Neural-network predictions for known or invented materials (not calculations)

We ran ML-r2SCAN meta-GGA on amorphous SiO2/HfO2 with a mixed-oxide dipole layer (50% Pb, 50% Gd) (remark: a learned potential made the glass; this method failed a lab check; the HfO2 is largely crystalline) and found that its threshold voltage shift is -0.705 V.